ML-DFT (r2SCAN) predicts that HPaTiO5 (C2/c) has a predicted fundamental gap including spin–orbit effects of 3.0 eV. ML-DFT (r2SCAN) predicts that Cr3PdN (Pm-3m) has a predicted fundamental gap including spin–orbit effects of 0.0 eV. ML-DFT (r2SCAN) gives Hf2MoIr (P4/mmm, No. 123) a predicted fundamental gap including spin–orbit effects of 0.0 eV. ML-r2SCAN+rVV10 gives Sb2TiMn2Se6 (P1, No. 1) a predicted fundamental gap including spin–orbit effects of 0.1 eV. ML-hybrid DFT (HSE06) predicts that KYGe (Pnma) has a predicted fundamental gap including spin–orbit effects of 1.0 eV. ML-hybrid DFT (HSE06) predicts that C7H6BrNO4S (P-1, No. 2) has a predicted fundamental gap including spin–orbit effects of 3.5 eV. ML-hybrid DFT (HSE06) gives GeH4B3H8 (Cmcm) a predicted fundamental gap including spin–orbit effects of 6.8 eV. ML-r2SCAN+rVV10 gives BiSiS3 (R-3, No. 148) a predicted fundamental gap including spin–orbit effects of 0.8 eV. ML-hybrid DFT (HSE06) predicts that ordered BaSr1.5Ca0.5S4 (P212121, No. 19) has a predicted fundamental gap including spin–orbit effects of 2.7 eV. ML-hybrid DFT (HSE06) gives Cu10Sn5Pd18Pt9 (R-3, No. 148) a predicted fundamental gap including spin–orbit effects of 0.0 eV. ML-hybrid DFT (HSE06) predicts that ordered Y3PdSe1.5S0.5 (C2/m, No. 12) has a predicted fundamental gap including spin–orbit effects of 0.0 eV. ML-hybrid DFT (HSE06) gives Hg4LiCl (P-4, No. 81) a predicted fundamental gap including spin–orbit effects of 0.2 eV. ML-GW (G0W0@r2SCAN) predicts that In2Se5 (C2/m, No. 12) has a predicted fundamental gap including spin–orbit effects of 1.7 eV. ML-DFT (r2SCAN) gives TaAl7ZnRh3 (Pm, No. 6) a predicted fundamental gap including spin–orbit effects of 0.0 eV. ML-r2SCAN+rVV10 gives RbKAg2S2 (Amm2) a predicted fundamental gap including spin–orbit effects of 2.1 eV. ML-hybrid DFT (HSE06) gives RhGe3Sc2 (P1) a predicted fundamental gap including spin–orbit effects of 0.0 eV.